formula, symmetry, case, method, remark, result
Al4Se3, Pnnm, -, ML-r2SCAN+rVV10, -, formation energy -0.5 eV/atom
tetragonal ordered In0.5Sc0.5N, I-42d, N_In defect, ML-DD-RSH-CAM, further charges may be stable, transition level above valence band (+1/0) 1.7 eV